Estimates from a network trained on simulations (not calculations).

Calculations on VOCl3 (Pnma) with ML-r2SCANh (remark: without LO-TO splitting) yield a highest-frequency Γ mode without LO–TO splitting of 962 cm^-1.